Estimated by a model fitted to DFT

Cmcm ZrTe5(010) on I4/mmm TiAl3(101) | ML-predicted r2SCAN+rVV10 | work of separation (WoS) 1.23 J/m2
Sr4As2O(001)/AlP(100) | ML-predicted r2SCAN+rVV10 | work of separation (WoS) 1.44 J/m2
P21/c NdSe2(100) on P4/nmm BiOF(001) | ML-predicted r2SCAN+rVV10 | work of separation (WoS) 0.63 J/m2
TaB(010)/BaAu2O4(100) | ML-predicted r2SCAN+rVV10 (remark: this method failed a lab check: work of separation) | work of separation (WoS) 4.99 J/m2
NbRu(110)/PtCoO2(11-20) | ML-predicted r2SCAN+rVV10 | work of separation (WoS) 4.13 J/m2
PtGe2(010)/InGaSb2(001) [zincblende (100)] | ML-predicted r2SCAN+rVV10 (remark: this method failed a lab check: work of separation) | work of separation (WoS) 1.1 J/m2
ScPt(110)/CdGeAs2(110) | ML-predicted r2SCAN+rVV10 (remark: this method failed a lab check: work of separation) | work of separation (WoS) 1.91 J/m2
TiAl(110)/Pd3Sn(100) | ML-predicted r2SCAN+rVV10 | work of separation (WoS) 4.95 J/m2